All results below come from a machine-learned surrogate that estimates what the named method would give; none is a calculation or measurement. Some random noise has been added.

Surrogate r2SCAN bulk-to-interface transfer energy (dopant energy at the best interface site minus that in the semiconductor) for the W_i defect at the junction of Nb and Si(110) (remark: an idealized interface): -2.6 eV.
The interfacial segregation energy for an interstitial Li atom at the CaSi/Si(110) interface (remark: an idealized interface), according to surrogate r2SCAN, is -0.2 eV.
The surrogate r2SCAN prediction for the best-site segregation energy (interface minus semiconductor interior) of substitutional Te at the interface of Ge(111) with an overlayer of Hf₃Si₂ (remark: an idealized interface) is -2.1 eV.
We report the surrogate r2SCAN segregation energy (final minus initial energy as the dopant leaves the semiconductor interior for the best interface site) for one Zr atom in an interstitial position at the junction of Pt₂Si and Si(110) (remark: an idealized interface) as about -2.17 eV.
At the surrogate r2SCAN level, the segregation energy (best interface site versus semiconductor bulk, negative values favour pile-up) for P on the Si sublattice located at the SiGe₃(001)/amorphous Tm₀.₇Al₀.₃O₀.₉₁N₀.₃₉ boundary (remark: an idealized interface; a learned potential made the glass) is about -0.9 eV.
Estimated best-site segregation energy for interstitial vanadium at the Si(110) face beneath a layer of Mo₃Ge (remark: an idealized interface) (surrogate r2SCAN): -2.66 eV.
The value we adopt for the surrogate r2SCAN minimum segregation energy (interface minus semiconductor interior, at the most favourable site) of the Pd interstitial where V₃Pd meets Si(110) (remark: an idealized interface) is about -2.2 eV.
The surrogate r2SCAN prediction for the dopant segregation energy (positive if the dopant prefers the semiconductor interior to every interface site) of N on the Si sublattice placed at the amorphous B₀.₉Hf₀.₁O₁.₅₅-on-Si(001) interface (remark: an idealized interface; a learned potential made the glass) is -1.3 eV.
With the surrogate r2SCAN functional, the bulk-to-interface transfer energy (dopant energy at the best interface site minus that in the semiconductor) for one Sb atom in place of a host Ge atom at the buried interface of Er₅Si₃-covered Ge(001) (remark: an idealized interface) works out to -1.04 eV.
Within the surrogate r2SCAN approximation, the bulk-to-interface segregation energy for the Mn interstitial at the amorphous HfTiO₄/Si(001) interface (remark: an idealized interface; a learned potential made the glass) takes the value about 0.1 eV.
